Estimated by a model fitted to DFT

Crystal, Theory, Remark, Work of separation W_sep [J/m^2]
film of I4/mmm NbPd3(101) on C2/c Nb2O5(100), estimated r²SCAN+rVV10, this method failed a lab check: work of separation, 2.75
film of Pm-3m Po(100) on Cmce P(010), estimated r²SCAN+rVV10, this method failed a lab check: work of separation, 0.4